Estimated by a model fitted to DFT

compound  functional  remark  work of separation [J/m²]
NiAl(110) coating on diamond-structured C(111)  ML-estimated r2SCAN+rVV10  this method failed its lab check  1.17
ZrW2(110) [Fd-3m] deposited on Ti5Al2C3(0001) [R-3m]  ML-estimated r2SCAN+rVV10  -  4.45
HfGe2(001) [Cmcm] deposited on VP(10-10) [P63/mmc]  ML-estimated r2SCAN+rVV10  -  2.04
Pnma La2TiO5(100) on P4/nmm LaCuOSe(102)  ML-estimated r2SCAN+rVV10  -  1.46